To the reader: each result here is what a machine-learned model estimates the named functional would give, not a calculation or measurement. Some random noise has been added.

Note that the ML-HSE06 attachment energy (one extra neutral interstitial joining a neutral cluster, positive if bound) for the Nb_i defect bound to a single BeV defect in diamond-cubic germanium (Fd-3m, #227) is 3.00 eV.
When substitutional selenium where TaRu (relaxed from COD 1523017) meets Si(111) (remark: an idealized interface) is treated with ML-r2SCAN, the segregation energy per dopant atom is about -1.6 eV.
Q: What is the ML-r2SCAN segregation energy (energy change on moving the dopant from inside the semiconductor to its most stable interface site) for an extra fluorine atom between lattice sites at the interface that Ge(100) forms with amorphous Al2Si2O7 (remark: an idealized interface; a learned potential made the glass)? A: -1.9 eV.
Method: ML-r2SCAN; property: energy of segregation (dopant at the optimal interface site minus dopant in the semiconductor); structure: one ruthenium atom in an interstitial position sitting between the amorphous CaO film and the Si(100) surface (remark: an idealized interface; a learned potential made the glass); value: -0.02 eV.
For the binding energy (isolated defects minus complex) for neutral defects of a Cl–B defect pair (Cl$_{i}$–B$_{i}$) in cubic diamond (carbon), ML-HSE06 yields 5.65 eV.
Result for the zinc-niobium pair (Zn_{Si}–Nb_{Si}) in Si-I, ML-HSE06 level, binding energy (neutral pair from neutral constituents, energy cost of separating the pair): 1.4 eV.
Evaluating the binding energy (neutral pair from neutral constituents, positive if bound) for F in an interstitial position next to S on the P site (F_i–S_P) in zinc-blende indium phosphide (F-43m) with ML-HSE06 gives 1.6 eV.
For Be on SiGe(100) with nitrogen on the Si sublattice at the interface (remark: an idealized interface), we find the ML-r2SCAN best-site segregation energy (interface minus semiconductor interior) to be -2.74 eV.
What does ML-HSE06 give for the binding energy E_b (neutral pair from neutral constituents, isolated defects minus complex) of Al in an interstitial position complexed with Hf substituting for In in CuAu-type In0.5Ga0.5As (alloy with ordered site occupancy)? about 0.5 eV.
Here the best-site segregation energy for the Bi (arsenic type)/Si(100) heterointerface hosting an extra molybdenum atom between lattice sites (remark: an idealized interface) is given by ML-r2SCAN as -0.6 eV.
ML-r2SCAN+rVV10 interfacial work of separation (both surfaces relaxed, impurity retained by the one that binds it more strongly) for an interface holding 5.7e14 phosphorus atoms per square centimetre between Sn(100) and C-terminated WC(0001) (remark: this method has passed no lab check, and failed one on pairs that react): about 0.9 J/m2.
For a system consisting of the C_i defect held at a vacancy decorated with three Bi on adjacent substitutional sites in Ge, the ML-HSE06 trap binding energy (last interstitial only, all species neutral, positive if trapped) is 1.4 eV.
For a barium–chromium defect pair (Ba_Cd–Cr_i) in zinc-blende CdTe (F-43m, no. 216), the association energy (positive means attraction) for neutral pair from neutral constituents expected from ML-HSE06 is 0.6 eV.
Q: What is the ML-r2SCAN bulk-to-interface transfer energy (dopant energy at the best interface site minus that in the semiconductor) for substitutional zinc at the interface of Si(100) with an overlayer of amorphous Lu0.8Ti0.2O1.6 (remark: an idealized interface; a learned potential made the glass)? A: about -0.4 eV.
ML-r2SCAN predicts the dopant segregation energy (positive if the dopant prefers the semiconductor interior to every interface site) for the W (bcc)/SiGe(100) interface with the Ga_Si substitutional defect (remark: an idealized interface) to be about 0.0 eV.
With the ML-r2SCAN+rVV10 functional, the relaxed separation work for an interface holding phosphorus at 2.1 atoms per nm² between Pt(111) and AlF3(01-12) (remark: this method failed a lab check: a work of adhesion's change between two substrates) works out to 0.14 J/m2.
ML-HSE06 puts the pairing energy for neutral defects (> 0 is attractive) for a substitutional bromine impurity at the oxygen site adjacent to a nickel interstitial in cubic dicopper oxide (Pn3̄m) at about 1.2 eV.
For the work of separation (relaxed, with the impurity staying on whichever surface gives the lower energy) of Sr(001) on ZrC(001) with 2.25 ML of chlorine trapped beneath the film (remark: not checked against measurements), ML-r2SCAN yields 0.5 J/m2.
